Machine-learning estimates, not calculations

trigonal Ag2F(01-11)/1T-PtTe2(0001) interface; ML-predicted r²SCAN+rVV10; work of separation: 0.78 J/m²
orthorhombic InPO4(011)/4H SiC(11-20) interface; ML-predicted r²SCAN+rVV10; work of separation: 1.43 J/m²
cubic V3Ge(111)/CaF2-type NiSi2(111) interface; ML-predicted r²SCAN+rVV10; work of separation: 4.15 J/m²
cubic ScNiSb(110)/rhombohedral RbNdSe2(10-14) interface; ML-predicted r²SCAN+rVV10; work of separation: 0.81 J/m²
hexagonal TaSi2(0001)/orthorhombic Ag2BaSnS4(010) interface; ML-predicted r²SCAN+rVV10 (remark: this method failed a lab check: work of separation); work of separation: 1.38 J/m²
hexagonal YCu5(10-10)/TaN(10-10) [P-62m] interface; ML-predicted r²SCAN+rVV10; work of separation: 4.15 J/m²
BN(0001) (layered boron nitride structure)–Ir(001) interface; ML-predicted r²SCAN+rVV10 (remark: this method failed its lab check); work of separation: 0.57 J/m²
rhombohedral RhF3(10-14)/B1 NaH(100) interface; ML-predicted r²SCAN+rVV10; work of separation: 3.07 J/m²
tetragonal Hf3Te2(001)/cubic Rb2TeCl6(100) interface; ML-predicted r²SCAN+rVV10 (remark: this method failed a lab check: work of separation); work of separation: 0.17 J/m²
Fd-3m Pd13Te3(111) on Pm-3m TbMg(111); ML-predicted r²SCAN+rVV10; work of separation: 3.91 J/m²
CsCl-type ErMg(110)/monoclinic Cu2GeS3(010) interface; ML-predicted r²SCAN+rVV10 (remark: this method failed a lab check: work of separation); work of separation: 2.7 J/m²
Pm-3m MgPd(111) on I-42m Ag2ZnSnS4(001); ML-predicted r²SCAN+rVV10 (remark: this method failed a lab check: work of separation); work of separation: 1.59 J/m²
Ta2O5(110) (B-type pentoxide structure)–Ni(111) interface; ML-predicted r²SCAN+rVV10 (remark: this method failed a lab check: a work of adhesion's change between two substrates); work of separation: 1.33 J/m²
hexagonal Hf5Al3N(10-10)/ilmenite-type CaSnO3(10-14) interface; ML-predicted r²SCAN+rVV10 (remark: this method failed a lab check: work of separation); work of separation: 2.42 J/m²
orthorhombic OsAs2(010)/orthorhombic LaGaO3(100) interface; ML-predicted r²SCAN+rVV10; work of separation: 1.45 J/m²
B-terminated VB2(0001) (aluminium diboride structure)–Sc(0001) interface; ML-predicted r²SCAN+rVV10 (remark: this method has passed no lab check, and failed one on pairs that react); work of separation: 5.77 J/m²
R-3m As(0001) on R-3m RbLaO2(0001); ML-predicted r²SCAN+rVV10 (remark: this method failed a lab check: work of separation); work of separation: 0.28 J/m²
hexagonal AuSn(10-10)/tetragonal KN3(112) interface; ML-predicted r²SCAN+rVV10 (remark: this method failed a lab check: work of separation); work of separation: 0.38 J/m²
tetragonal CoPt(001)/rhombohedral Bi2GeTe4(0001) interface; ML-predicted r²SCAN+rVV10 (remark: this method failed a lab check: work of separation); work of separation: 2.05 J/m²
orthorhombic perovskite SrNbO3(100)/B1 LiF(100) interface; ML-predicted r²SCAN+rVV10 (remark: this method failed a lab check: work of separation); work of separation: 0.57 J/m²
B-terminated W2B(001) (CuAl2 structure)–TiAl(101) interface; ML-predicted r²SCAN+rVV10 (remark: this method has passed no lab check, and failed one on pairs that react); work of separation: 4.37 J/m²
RuAl(110) on TiSi(001) (FeB structure); ML-predicted r²SCAN+rVV10 (remark: this method has passed no lab check, and failed one on pairs that react); work of separation: 3.8 J/m²
LiCl(110) (rock salt structure)–Pb(111) interface; ML-predicted r²SCAN+rVV10 (remark: this method failed a lab check: a work of adhesion's change between two substrates); work of separation: 0.27 J/m²
Pnma Ni2Si(101) on Pnma BaI2(001); ML-predicted r²SCAN+rVV10 (remark: this method failed a lab check: work of separation); work of separation: 0.78 J/m²